Estimated by a model fitted to DFT

ML-predicted r²SCAN+rVV10 gives Sc3InN (110)/NiAs (10-10) a work of separation per unit area of 2.8 J/m2.
ML-predicted r²SCAN+rVV10 gives HoAs (100)/SrH2 (011) (remark: this method failed a lab check: work of separation) a work of separation per unit area of 0.9 J/m2.
ML-predicted r²SCAN+rVV10 gives Nb3Ge (110)/ZrB2 (10-11) a work of separation per unit area of 4.1 J/m2.
ML-predicted r²SCAN+rVV10 predicts that RbSmO2 (0001)/ZrGeO4 (112) has a work of separation per unit area of 0.7 J/m2.
ML-predicted r²SCAN+rVV10 gives C2/m TaAs2(20-1) on Fm-3m Ag(111) a work of separation per unit area of 1.8 J/m2.
ML-predicted r²SCAN+rVV10 gives Pm-3m PrMg(100) on I41/amd YSi2(101) a work of separation per unit area of 2.5 J/m2.
ML-predicted r²SCAN+rVV10 gives CuInSe2 (103)/CsAu (110) a work of separation per unit area of 0.6 J/m2.
ML-predicted r²SCAN+rVV10 predicts that CuS (0001)/Si (110) (remark: this method failed a lab check: work of separation) has a work of separation per unit area of 1.6 J/m2.